According to ML-r²SCAN with HSE06's shift, non-crystalline Sb-Se-Si (27 at.% Se and 15 at.% Si, balance Sb) (remark: a learned potential made the glass; this method failed a lab check) has an estimated Tauc bandgap E<sub>g</sub> of 0.44 eV.
According to ML-r²SCAN with HSE06's shift, non-crystalline tantalum strontium oxide (Sr/(Ta+Sr) = 0.33) (remark: a learned potential made the glass; this method failed a lab check) has an estimated Tauc bandgap E<sub>g</sub> of 4.95 eV.
According to ML-r²SCAN with HSE06's shift, non-crystalline HfScON (25.5 at.% Hf, 12.6 at.% Sc, 45.8 at.% O and 16.1 at.% N) (remark: a learned potential made the glass; this method failed a lab check) has an estimated Tauc bandgap E<sub>g</sub> of 3.72 eV.
According to ML-r²SCAN with HSE06's shift, non-crystalline SiBaBON (29.2 at.% Si, 8.9 at.% Ba, 4.2 at.% B, 26 at.% O and 31.7 at.% N) (remark: a learned potential made the glass; this method failed a lab check) has an estimated Tauc bandgap E<sub>g</sub> of 4.60 eV.
At the ML-r²SCAN with HSE06's shift level, non-crystalline titanium germanium magnesium aluminum oxide (Ge/(Ti+Ge+Mg+Al) = 0.28, Mg/(Ti+Ge+Mg+Al) = 0.08, Al/(Ti+Ge+Mg+Al) = 0.02) (remark: a learned potential made the glass; this method failed a lab check) shows an estimated Tauc bandgap E<sub>g</sub> of 4.23 eV.
According to ML-r²SCAN with HSE06's shift, non-crystalline S-Te-Ge (36 at.% Te and 22 at.% Ge, balance S) (remark: a learned potential made the glass; this method failed a lab check) has an estimated Tauc bandgap E<sub>g</sub> of 1.05 eV.
At the ML-r²SCAN with HSE06's shift level, non-crystalline niobium lanthanum titanium oxide (La/(Nb+La+Ti) = 0.31, Ti/(Nb+La+Ti) = 0.05) (remark: a learned potential made the glass; this method failed a lab check) shows an estimated Tauc bandgap E<sub>g</sub> of 4.41 eV.
At the ML-r²SCAN with HSE06's shift level, non-crystalline hafnium yttrium aluminum oxide (Y/(Hf+Y+Al) = 0.25, Al/(Hf+Y+Al) = 0.19) (remark: a learned potential made the glass; this method failed a lab check) shows an estimated Tauc bandgap E<sub>g</sub> of 5.59 eV.